Within ML-DFT-r2SCAN, orthorhombic NaLi₂SbO₄ [Pmn2₁] is found to have an E(VB) − E(VB−1) of 0.00 eV. monoclinic Hg₅(BO₃)₃F [Cm] was studied in ML-DFT-r2SCAN, where its E(VB) − E(VB−1) equals 0.10 eV. triclinic Ga₂SiSeS₃O [P-1] was studied in ML-r2SCAN+rVV10, where its E(VB) − E(VB−1) equals 0.08 eV. hexagonal tin carbide [P6₁22] was studied in ML-DFT-r2SCAN, where its E(VB) − E(VB−1) equals 0.06 eV. triclinic Se₁₄H₂₈Br₂O₆ [P-1] was studied in ML-r2SCAN+rVV10, where its E(VB) − E(VB−1) equals 0.24 eV. Within ML-DFT-r2SCAN, orthorhombic PaON [Pnma] is found to have an E(VB) − E(VB−1) of 0.08 eV. Within ML-r2SCAN+rVV10, triclinic Si₆H₆CdN₁₀O₂S [P-1] is found to have an E(VB) − E(VB−1) of 0.11 eV. Within ML-DFT-r2SCAN, monoclinic lanthanum diphosphide [Cc] is found to have an E(VB) − E(VB−1) of 0.08 eV. Within ML-r2SCAN+rVV10, BaNd2S4 [Pnma] is found to have an E(VB) − E(VB−1) of 0.01 eV. tetragonal K₃CdH₅ [I4/mcm] was studied in ML-DFT-r2SCAN, where its E(VB) − E(VB−1) equals 0.48 eV. antiperovskite Sr₃GeO [Pnma] was studied in ML-r2SCAN+rVV10, where its E(VB) − E(VB−1) equals 0.00 eV. Within ML-r2SCAN+rVV10, orthorhombic C₄H₁₄GaN [Pnma] is found to have an E(VB) − E(VB−1) of 0.00 eV. M-terbium tantalate was studied in ML-DFT-r2SCAN, where its E(VB) − E(VB−1) equals 0.16 eV. monoclinic Se₁₀H₁₂F₆Th₆ [P2₁/c] was studied in ML-r2SCAN+rVV10, where its E(VB) − E(VB−1) equals 0.03 eV. Na2CdSiSe4 [I-4] was studied in ML-DFT-r2SCAN, where its E(VB) − E(VB−1) equals 0.30 eV. Within ML-DFT-r2SCAN, triclinic C₁₀H₂₁NO₇Zn [P-1] is found to have an E(VB) − E(VB−1) of 0.02 eV. Within ML-DFT-r2SCAN, MgNpNbO6 [P21212] is found to have an E(VB) − E(VB−1) of 0.00 eV. trigonal SrZrTeO₆ [P-31c] was studied in ML-DFT-r2SCAN, where its E(VB) − E(VB−1) equals 0.00 eV. Within ML-DFT-r2SCAN, trigonal potassium tellurite [P-3] is found to have an E(VB) − E(VB−1) of 0.09 eV. Within ML-DFT-r2SCAN, Cs6Na2Zn9S16 [C2] is found to have an E(VB) − E(VB−1) of 0.02 eV. Within ML-r2SCAN+rVV10, monoclinic C₁₀H₉Br₄N₃Ru [P2₁/m] is found to have an E(VB) − E(VB−1) of 0.00 eV. monoclinic scandium(III) sulfide [P2₁/m] was studied in ML-r2SCAN+rVV10, where its E(VB) − E(VB−1) equals 0.13 eV. Within ML-r2SCAN+rVV10, Be4Te3Se [P-43m] is found to have an E(VB) − E(VB−1) of 0.00 eV. monoclinic Sr₃CdSi₂Se₆O₂ [P2₁] was studied in ML-r2SCAN+rVV10, where its E(VB) − E(VB−1) equals 0.01 eV.